Surrogate-model predictions for possibly hypothetical materials (not calculations).

ML-DFT (r2SCAN) run on Sc₂Zn₂SiTe₅C [P1̄] (remark: without LO-TO splitting) finished: highest optical phonon frequency at Γ = 859 1/cm
ML-DFT (r2SCAN) run on Ag₂ZnSiTeSe₃ [Cm] (remark: without LO-TO splitting) finished: highest optical phonon frequency at Γ = 398 1/cm
ML-r²SCAN+rVV10 run on dimanganese antimonide [I4/mmm] (remark: without LO-TO splitting) finished: highest optical phonon frequency at Γ = 223 1/cm
ML-DFT (r2SCAN) run on Sr2YNa5S6 [C2/m] (remark: without LO-TO splitting) finished: highest optical phonon frequency at Γ = 294 1/cm
ML-DFT (r2SCAN) run on Pb₄IF₇ [Cmcm] (remark: without LO-TO splitting) finished: highest optical phonon frequency at Γ = 379 1/cm
ML-r²SCAN+U run on MgTlCo₂BO₆ [Pnma] (remark: without LO-TO splitting) finished: highest optical phonon frequency at Γ = 1225 1/cm
ML-DFT (r2SCAN) run on Sc4Ni2PtN2 [Pm] (remark: without LO-TO splitting) finished: highest optical phonon frequency at Γ = 557 1/cm
ML-DFT (r2SCAN) run on CsBaLa3Sn2O10 [P21] (remark: without LO-TO splitting) finished: highest optical phonon frequency at Γ = 682 1/cm
ML-r²SCAN+rVV10 run on Pb₂RbI₅ [I4/mcm] (remark: without LO-TO splitting) finished: highest optical phonon frequency at Γ = 121 1/cm
ML-HSEsol run on KPH₂S₂ [C2/c] (remark: without LO-TO splitting) finished: highest optical phonon frequency at Γ = 2213 1/cm
ML-hybrid DFT (HSE06) run on Ag₂CdBeTe₂S₂ [Fmm2] (remark: without LO-TO splitting) finished: highest optical phonon frequency at Γ = 511 1/cm
ML-DFT (r2SCAN) run on K2ThTi2O7 [Cmc21] (remark: without LO-TO splitting) finished: highest optical phonon frequency at Γ = 807 1/cm
ML-r²SCAN+rVV10 run on Cs2CdI4 [P-1] (remark: without LO-TO splitting) finished: highest optical phonon frequency at Γ = 156 1/cm
ML-PBE0 run on AcZrTaO₆ [P2/m] (remark: without LO-TO splitting) finished: highest optical phonon frequency at Γ = 799 1/cm
ML-r²SCAN+rVV10 run on Sr₄SnTe₅ [I4/mmm] (remark: without LO-TO splitting) finished: highest optical phonon frequency at Γ = 146 1/cm
ML-DFT (r2SCAN) run on LaTiTaO₆ [Pm] (remark: without LO-TO splitting) finished: highest optical phonon frequency at Γ = 850 1/cm
ML-DFT (r2SCAN) run on Cr3C [Pnma] (remark: without LO-TO splitting) finished: highest optical phonon frequency at Γ = 653 1/cm
ML-HSEsol run on AgHI₂ [C2/c] (remark: without LO-TO splitting) finished: highest optical phonon frequency at Γ = 1257 1/cm
ML-DFT (r2SCAN) run on LuSnSe [P4/nmm] (remark: without LO-TO splitting) finished: highest optical phonon frequency at Γ = 187 1/cm
ML-r²SCAN+rVV10 run on Rb₃PbCl₅ [Pnma] (remark: without LO-TO splitting) finished: highest optical phonon frequency at Γ = 215 1/cm
ML-DFT (r2SCAN) run on Co₄NiRh [P6̄] (remark: without LO-TO splitting) finished: highest optical phonon frequency at Γ = 285 1/cm
ML-DFT (r2SCAN) run on CaScO₂(O₂) [P1] (remark: without LO-TO splitting) finished: highest optical phonon frequency at Γ = 1113 1/cm
ML-DFT (r2SCAN) run on ZnNi2SbHO6 [Pnnm] (remark: without LO-TO splitting) finished: highest optical phonon frequency at Γ = 2787 1/cm
ML-r²SCAN+U run on Ni₁₉FeO₂₀ [C2/m] (remark: without LO-TO splitting) finished: highest optical phonon frequency at Γ = 553 1/cm
ML-DFT (r2SCAN) run on La₃NiSiS₇ [P6₃] (remark: without LO-TO splitting) finished: highest optical phonon frequency at Γ = 551 1/cm
ML-r²SCAN+rVV10 run on PbPo [Fm-3m] (remark: without LO-TO splitting) finished: highest optical phonon frequency at Γ = 105 1/cm
ML-DFT (r2SCAN) run on lithium triniobate [C2/c] (remark: without LO-TO splitting) finished: highest optical phonon frequency at Γ = 897 1/cm
ML-r²SCANh run on Sr(B₃)Br [P2₁2₁2] (remark: without LO-TO splitting) finished: highest optical phonon frequency at Γ = 1308 1/cm
ML-r²SCAN+rVV10 run on Rb₂YBiTe₄ [P3̄m1] (remark: without LO-TO splitting) finished: highest optical phonon frequency at Γ = 167 1/cm
ML-r²SCAN+rVV10 run on C₄H₄MnCl₈O₂ [P2₁/c] (remark: without LO-TO splitting) finished: highest optical phonon frequency at Γ = 3216 1/cm
ML-r²SCAN+rVV10 run on Mg₂₁Ni₈PSe₁₄S₁₅ [Cmmm] (remark: without LO-TO splitting) finished: highest optical phonon frequency at Γ = 401 1/cm
ML-r²SCAN+rVV10 run on Ag₂MgSiTe₃Se [Cm] (remark: without LO-TO splitting) finished: highest optical phonon frequency at Γ = 382 1/cm